rhombohedral AlFe2Y4 in R-3m, rhombohedral by ML-DFT (r2SCAN) -> plasma frequency 2.19 eV
amorphous Sc0.5Hf0.5O1.27N0.32–Si interface by ML-r2SCAN with hybrid band edges (remark: a learned potential made the glass; this method failed a lab check) -> electron barrier 1.21 eV
Ge/Si0.6875Ge0.28125Sn0.03125 heterostructure grown on Si0.15625Ge0.84375(001) by ML-HSE06 + SOC (remark: this method failed a lab check) -> electron barrier from the first layer into the second -0.45 eV
Zn3O2Se in Cm by ML-r2SCAN+U, with HSE06's ε∞ -> static permittivity 9.7
glassy (La2O3)0.94(Al2O3)0.06 by ML-r2SCAN+rVV10 (remark: a learned potential made the glass) -> formation energy -3.64 eV/atom
tetragonal W2Sr3N6 in I4/mmm, tetragonal, Sr/N site exchange, charge: 0 by ML-DFT (r2SCAN) -> energy to exchange two nearby atoms 7.17 eV
Ge2SiO6 in Ibam by ML-r2SCAN+rVV10 -> mean electron mass 0.51 m_e
trigonal SnLi2Se2 in P-3m1, trigonal, chlorine-on-selenium substitution by an ML model of the study of a defect (r2SCAN, against HSE06's band edges, with one trapped carrier's self-interaction removed) (remark: further charges may be stable) -> defect's formation energy in mid-gap, under the growth that favours it 0.70 eV